Estimates for ideal, clean interfaces

With ML-predicted r2SCAN+rVV10, we obtain for the RuO<sub>2</sub>(101)–AgMg(110) interface (remark: this method has passed no lab check, and failed one on pairs that react) a work of separation of 2.46 J/m².